# Machine-learning estimates for materials that may not exist (not calculations)

We ran ML-r²SCAN with HSE06 band edges on a film of TiSi on diamond (111) (remark: this method failed a lab check) and found that its electron Schottky barrier is 4.03 eV.
When Co2CrGa [P4/mmm] is calculated with ML-r2SCAN, the elastic shear modulus is 102 GPa.
When amorphous As73Mg27 oxynitride with 21% N is calculated with ML-r2SCAN (remark: a learned potential made the glass), the formation energy E_f is -1.78 eV/atom.
We ran ML-r2SCAN on Ni–Si–P glass (36 at.% Ni, 31 at.% Si and 33 at.% P) (remark: a learned potential made the glass) and found that its mass density (ρ) is 4.68 g/cm3.
When Al3In4AgTe8 [P-1] is calculated with ML-HSEsol, the estimated electronic band gap is 0.71 eV.
We ran ML-r²SCAN with HSE06's shift on amorphous P15Mg85 (remark: a learned potential made the glass; this method failed a lab check) and found that its estimated E_g (Tauc) is 2.23 eV.
We ran ML-r2SCAN on a (130) slab of Ta-Nb-Mn compound Ta₅Nb₂Mn [Pbam, no. 55] and found that its WF is 4.30 eV.
We ran ML-r²SCAN+rVV10 with HSE06 band edges on CrB-type NiB (110)/orthorhombic Y₃TaO₇ (110) (remark: this method failed a lab check) and found that its electron Schottky barrier is 1.59 eV.
When ordered Cs₀.₅K₀.₅AgPo [P3̄m1, no. 164] is calculated with ML-HSE06, the estimated electronic band gap is 0.59 eV.
We ran ML-r²SCAN+U on Cs₂CoGaF₈ (cesium cobalt gallium fluoride) [Cmmm, no. 65] and found that its valence-band hole effective mass is 22.6 m0.
When CaSn3O6 [P21/m] is calculated with ML-r²SCAN+rVV10 (remark: without LO-TO splitting), the top zone-centre optical mode is 666 cm-1.
When SrAl₂SiP₄ [Cm, no. 8] is calculated with ML-r2SCAN, the electronic contribution to the dielectric constant from r2SCAN is 8.3.
We ran ML-r2SCAN on a (001) slab of Na₂DyTcO₆ (sodium dysprosium technetium oxide) [P2₁/c, no. 14] and found that its surface energy γ is 0.88 J/m^2.
When the (21-30) surface of AgYS2 [P63cm] is calculated with an ML model of the study of adsorption in HSE06 (starting from r²SCAN+rVV10's structures), the E_ads of CO (HSE06) is -0.40 eV.
When R-3m YOF(01-12) on R-3m KLaO2(10-14) is calculated with ML-r²SCAN+rVV10 with HSE06 band edges, the valence band offset ΔE_v (positive if lower in the substrate) is -1.45 eV.
When a (11̄0) slab of CdIn₆Pb₃S₁₉ (cadmium indium lead sulfide) [P1̄, no. 2] (from the bulk band edges) is calculated with ML-HSE06, the ionization potential is 5.79 eV.
When Bi in Cu at 450 K is calculated with ML-r2SCAN, the GB segregation free energy is -1.05 eV.
When Ti8PdSn2 [C2/m] is calculated with ML-r2SCAN, the unscreened plasma frequency is 1.39 eV.
We ran ML-r²SCAN+U on the (010) surface of Co3SeS2O12 [P-1] (from the bulk band edges) and found that its ionization potential is 7.41 eV.
When 2L-GeCl₂ is calculated with ML-r²SCAN+rVV10 (remark: this method failed a lab check), the W_sep is 0.208 J/m^2.
When Ni4SeSc3Al4 [P2/m] is calculated with ML-r²SCAN+rVV10, the elastic shear modulus is 54 GPa.
When Au (001)/GeO₂ (100) (rutile type) is calculated with ML-r²SCAN+rVV10 with HSE06 band edges, the electron Schottky barrier is -0.17 eV.
When LaFe2P2 [I4/mmm] is calculated with ML-r²SCAN, quasi-harmonic to first order, the average linear CTE at 300 K (r2SCAN) is 10.9 ppm/°C.
When BaHgSiSe₄ [P2₁3, no. 198] is calculated with ML-HSE06, the estimated electronic band gap is 2.51 eV.